the ZnSe–Zn0.8125Cd0.1875S0.0625Se0.9375 heterointerface on a (001) Zn0.625Cd0.375Se substrate was studied in ML-HSE06 with spin–orbit coupling (remark: this method failed a lab check), where its electron barrier from the first layer into the second equals -0.17 eV.
the ZnS0.25Te0.75–AlAs0.8125Sb0.1875 heterointerface on a (110) InAs0.9375Sb0.0625 substrate was studied in ML-HSE06 with spin–orbit coupling (remark: this method failed a lab check), where its electron barrier from the first layer into the second equals 0.01 eV.
the GaSb–GaAs0.6875Sb0.3125 heterointerface on a (110) Zn0.5Mg0.5Se substrate was studied in ML-HSE06 with spin–orbit coupling (remark: this method failed a lab check), where its electron barrier from the first layer into the second equals -0.23 eV.
Within ML-HSE06 with spin–orbit coupling, the AlP0.875Sb0.125–Si0.1875Ge0.78125Sn0.03125 heterointerface on a (001) GaAs substrate (remark: this method failed a lab check) is found to have an electron barrier from the first layer into the second of 0.40 eV.
Within ML-HSE06 with spin–orbit coupling, the AlAs0.375Sb0.625–Zn0.3125Mg0.6875Se0.4375Te0.5625 heterointerface on a (110) GaSb substrate (remark: this method failed a lab check) is found to have an electron barrier from the first layer into the second of -0.09 eV.
Al0.6875Ga0.3125Sb/InAs0.8125Sb0.1875 on In0.9375Al0.0625As(001) was studied in ML-HSE06 with spin–orbit coupling (remark: this method failed a lab check), where its electron barrier from the first layer into the second equals -1.31 eV.
the In0.625Ga0.375P–Al0.6875Ga0.3125As heterointerface on a (001) GaAs substrate was studied in ML-HSE06 with spin–orbit coupling (remark: this method failed a lab check), where its electron barrier from the first layer into the second equals 0.26 eV.
the GaAs–In0.5Al0.1875Ga0.3125As heterointerface on a (001) GaAs substrate was studied in ML-HSE06 with spin–orbit coupling (remark: this method failed a lab check), where its electron barrier from the first layer into the second equals -0.20 eV.
Within ML-HSE06 with spin–orbit coupling, the In0.6875Ga0.3125P–GaAs heterointerface on a (001) InP substrate (remark: this method failed a lab check) is found to have an electron barrier from the first layer into the second of -0.16 eV.
In0.3125Ga0.6875As0.25Sb0.75/In0.25Al0.75As0.6875Sb0.3125 on InP(110) was studied in ML-HSE06 with spin–orbit coupling (remark: this method failed a lab check), where its electron barrier from the first layer into the second equals 0.37 eV.
Within ML-HSE06 with spin–orbit coupling, the Al0.625Ga0.375As0.25P0.75–In0.1875Al0.75Ga0.0625P heterointerface on a (001) GaAs substrate (remark: this method failed a lab check) is found to have an electron barrier from the first layer into the second of -0.07 eV.
Within ML-HSE06 with spin–orbit coupling, the Ge–GaP0.625Sb0.375 heterointerface on a (001) In0.4375Al0.5625P substrate (remark: this method failed a lab check) is found to have an electron barrier from the first layer into the second of 0.29 eV.